Machine-learning estimates, not calculations

CaF2 [Fm-3m], Ga migration by the interstitial mechanism, fluorite-type, charge +1 by ML-estimated r2SCAN → kinetic barrier to long-range diffusion 1.25 eV
Al [Fm-3m], substitutional Ga on the Al sublattice diffusing with a Al vacancy, fcc by estimated r2SCAN → activation energy for migration 0.87 eV
TiO2 [P42/mnm], vacancy-mediated Zn_Ti (V_Ti partner), q = -6, rutile by ML-estimated r2SCAN → hopping barrier for long-range diffusion 1.58 eV
α-Al2O3, interstitial Se atom [0] by surrogate r2SCAN → migration energy 1.61 eV
rhombohedral LiTaO3, Lu(i), q = +3 by ML-predicted r2SCAN → energy barrier for diffusion (excluding formation) 2.87 eV
Pt [Fm-3m], As substituting Pt and migrating via a Pt vacancy, fcc by ML-r2SCAN → migration enthalpy 0.88 eV
Ge [Fd-3m], vanadium migration by the vacancy mechanism, diamond-cubic, on Ge's site, paired with a vacancy of Ge, charge -1 by ML-estimated DFT (r2SCAN) → migration barrier 1.46 eV
GeO2, interstitial Mn atoms with charge +3, rutile by estimated HSE06 → energy barrier for diffusion (excluding formation) 0.84 eV
4H-SiC, Sn_C-V_C pair in the -2 charge state by estimated HSE06 → migration barrier 4.67 eV
zinc-blende ZnTe, Mn substituting Zn and migrating via a Zn vacancy in the -3 charge state by ML-predicted r2SCAN → migration energy 1.32 eV